# Approximate values from a learned model for possibly hypothetical materials

With ML-r2SCAN+rVV10 with HSE06 band edges, we obtain for the NiAl(110)/HfSe2 monolayer junction (remark: this method failed a lab check) an Ec − EF at the interface of 0.24 eV. With ML-r2SCAN+rVV10, we obtain for amorphous Si48Ga45Nb7 oxide (remark: a learned potential made the glass) a dens. of 3.37 g/cc. Calculations on Sc2ZrRu3Ge3 (Amm2) with ML-r2SCAN yield a K0 of 169 GPa. Calculations on La0.5Bi0.5Al0.25Sc0.75O3/SrZr0.5Sn0.5O3, coherently strained to (001)-oriented NaTa0.25Sb0.75O3 with an ML model of a dielectric-dependent hybrid with spin–orbit coupling (remark: this method failed a lab check) yield a conduction band lineup (SrZr0.5Sn0.5O3 measured from La0.5Bi0.5Al0.25Sc0.75O3) of 1.78 eV. Calculations on the (010) face of orthorhombic SnCdLi2Te4 (Pmn21, No. 31) with ML-r2SCAN+rVV10 yield an ionization potential (IP) of 5.46 eV. With ML-r2SCAN+rVV10, we obtain for the Rh(001)/anti-CdI2-type Ta2C(01−11) interface (remark: this method failed a lab check) a W_sep of 5.19 J/m^2. Calculations on AsTeSe glass (atomic ratio As:Te:Se = 49:35:16) with ML-HSE06 (remark: a learned potential made the glass) yield an estimated band gap excluding tail states of 1.54 eV. Calculations on hexagonal AlMg4BO10 (P-6m2, No. 187) with ML-r2SCAN yield an εs of 7.0.